Surrogate-model predictions

trigonal GeO2(10-10)/Rb2Se(111) junction | estimated r²SCAN+rVV10 | work of separation W_sep: 0.9 J m⁻²
PdAs2(110)/Y3Ge5(001) junction | estimated r²SCAN+rVV10 | work of separation W_sep: 1.92 J m⁻²
SnSe(010) [Cmcm]/ZnGa2O4(100) junction | estimated r²SCAN+rVV10 | work of separation W_sep: 0.89 J m⁻²
PaN(100)/KCl(100) junction | estimated r²SCAN+rVV10 (remark: this method failed a lab check: work of separation) | work of separation W_sep: 0.38 J m⁻²
ZnSe(110)/LaSF(001) junction | estimated r²SCAN+rVV10 | work of separation W_sep: 0.28 J m⁻²
TaO2(100)/TiGe2(001) junction | estimated r²SCAN+rVV10 | work of separation W_sep: 1.67 J m⁻²
ScSb(100)/TaAs(001) junction | estimated r²SCAN+rVV10 | work of separation W_sep: 2.61 J m⁻²
P6/mmm ThIr5(0001) on P4/mbm Ta3B2(111) | estimated r²SCAN+rVV10 | work of separation W_sep: 6 J m⁻²
Zr2Ni(110)/ZnSiN2(100) junction | estimated r²SCAN+rVV10 (remark: this method failed a lab check: work of separation) | work of separation W_sep: 3.15 J m⁻²
MgF2(100)/Ca3PN(100) junction | estimated r²SCAN+rVV10 | work of separation W_sep: 0.95 J m⁻²
Tc(10-11)/TbMg(110) junction | estimated r²SCAN+rVV10 | work of separation W_sep: 3.37 J m⁻²
Pnma Cr3C2(001) on P3121 BaZnO2(01-12) | estimated r²SCAN+rVV10 (remark: this method failed a lab check: work of separation) | work of separation W_sep: 2.06 J m⁻²
CaMoO4(001)/ScF3(100) junction | estimated r²SCAN+rVV10 | work of separation W_sep: 0.83 J m⁻²
NiAl(110)/cubic CuI(100) junction | estimated r²SCAN+rVV10 (remark: this method failed a lab check: work of separation) | work of separation W_sep: 0.76 J m⁻²
Sc2O3(110) (bixbyite type)–Be(0001) interface | estimated r²SCAN+rVV10 (remark: this method failed a lab check: a work of adhesion's change between two substrates) | work of separation W_sep: 1.38 J m⁻²
TaNi2(112)/WSi2(001) junction | estimated r²SCAN+rVV10 | work of separation W_sep: 5.12 J m⁻²